Estimates, from a fitted model

For each compound: ML-estimated rigidity modulus [GPa]; ML-estimated volume per atom [Å³]; ML-estimated formation enthalpy [eV/atom]; ML-estimated bulk modulus [GPa]; ML-estimated Debye temperature Θ_D [K]
Mn-Pt compound MnPt2 | 90, 14.75, -0.41, 202, 300
BeGa2O4 (beryllium gallium oxide) (space group Pnma, orthorhombic) | 110, 9.19, -2.5, 211, 680
P4PbC2S3 | 11, 22.1, 0.07, 18.2, 190
Cu-Ag compound Cu6Ag5 | 36, 14.28, 0.05, 120, 270
K2Sb2P2S9 | 10, 26.2, -0.63, 16.5, 200
Ge6Nb4O13N6 | 52, 13.47, -1.7, 88, 460
Pr6Hf2Zr4O21 (praseodymium hafnium zirconium oxide) | 90, 13.96, -3.8, 161, 480
PrGe2Os2 | 65, 18.25, -0.50, 139, 280
W-Ta-V compound WTaV | 76, 16.01, -0.06, 243, 310
Ba0.42Ni4Sn1.57Sb10.43 (barium nickel tin antimonide) | 43, 23.0, -0.25, 81, 250
Ce3HfO8 (cerium hafnium oxide) | 80, 13.10, -3.8, 199, 440
Ta4CuC3 (tantalum copper carbide) | 130, 12.31, -0.55, 267, 430
Fe-Nb compound FeNb2 | 76, 15.57, -0.05, 201, 390
CsMnH3 (cesium manganese hydride) | 13, 17.48, -0.21, 19.7, 230
Nd2SrY2O7 | 67, 15.00, -3.7, 131, 430
Ru3Bi2 | 46, 18.62, 0.18, 135, 210
TiRh2 | 90, 14.38, -0.62, 219, 360
Nd-Mg-In compound NdMg3In | 25, 24.9, -0.33, 48.0, 270
Zn0.06Pb0.94Se | 25, 28.4, -0.50, 51, 170
K2Sc2B2Te7 | 12, 30.6, -0.8, 19.7, 160
Nb2N0.42As0.58C | 140, 12.80, -0.80, 245, 550
Zr2GeSi | 90, 18.07, -0.9, 138, 450
Gd2Ni3Ge5 (gadolinium nickel germanide) | 56, 16.64, -0.67, 115, 320
FeAlSe (iron aluminum selenide) | 44, 16.86, -0.51, 76, 340
TbNb2Ni (space group Amm2) | 34, 18.83, -0.18, 115, 240
Fe-Al-Cu compound FeAlCu2 | 54, 12.45, -0.13, 131, 370
Mg4SiO6 | 90, 9.93, -3.2, 141, 800
SmTe3 (samarium telluride) | 24, 30.0, -1.0, 45.0, 180
SbPb7Cl2OF13 | 15, 17.58, -2.1, 41.7, 180
H3SbO3 (space group P2_13, cubic) | 12, 11.15, -1.1, 20.4, 280
Ti0.2212Cr0.112Fe0.6638O0.0018 (titanium chromium iron oxide) | 90, 12.39, -0.19, 194, 490
CaSiBi (space group P6_3/mmc, hexagonal) | 26, 27.3, -0.52, 45.1, 220